Surrogate-model predictions

Crystal  Functional  Remark  Ideal work of separation [J m-2]
cubic HfC(100) covered by L10 NbIr(110)  ML-r2SCAN+rVV10  -  3.47
tetragonal Sr$_{3}$Ti$_{2}$O$_{7}$(001) covered by tetragonal AlInP$_{2}$(001) [zincblende (100)]  ML-r2SCAN+rVV10  -  1.11
anti-ThCr2Si2-type Gd$_{2}$BiO$_{2}$(101) covered by hexagonal YGa$_{2}$(10$\bar{1}$1)  ML-r2SCAN+rVV10  -  1.35
Pm-3m CoAl(111) on Fm-3m BaTe(100)  ML-r2SCAN+rVV10  this method failed a lab check: work of separation  1.38
Pm-3m LaPd3(110) on Fm-3m Au(100)  ML-r2SCAN+rVV10  -  2.89
Pnma SnS(100) on R-3m KTbS2(10-14)  ML-r2SCAN+rVV10  -  0.5
hexagonal Hf(0001) covered by L21 Co$_{2}$FeAl(110)  ML-r2SCAN+rVV10  -  4.42
Pt(001) on TaSi2(0001) (C40 structure)  ML-r2SCAN+rVV10  this method has passed no lab check, and failed one on pairs that react  5.2
δ-Ni$_{2}$Si(101) covered by trigonal Sb$_{2}$Te(0001)  ML-r2SCAN+rVV10  -  1.49
P63/mmc Os(10-11) on Pnma PdSi(101)  ML-r2SCAN+rVV10  -  4.29
β-W(100) covered by cubic Mo$_{3}$Ge(100)  ML-r2SCAN+rVV10  -  6.44
cubic MgAu(110) covered by hexagonal YB$_{2}$(10$\bar{1}$1)  ML-r2SCAN+rVV10  -  2.1